* Pt2Ge on 4H-SiC(0001): ML-r²SCAN interface energy per unit area 0.61 J/m²